A fitted model's guesses for real and hypothetical materials (not first-principles results).

crystal, space group, method, result
Y2Sb4GaSr3, "P-62m, no. 189", ML-r2SCAN, C44 24 GPa
Ca4MgSi21AgP7, "Immm, no. 71", ML-r2SCAN, net magnetization 0.00 μ_B/atom